In0.875Ga0.125As/InP on In0.375Al0.625As(001) by ML-HSE06 + spin-orbit coupling (remark: this method failed a lab check) => electron barrier from the first layer into the second 0.5 eV
Pd7PtP2 (palladium platinum phosphide) (space group I4/mmm) by ML-DFT (r2SCAN) => bulk modulus 184 GPa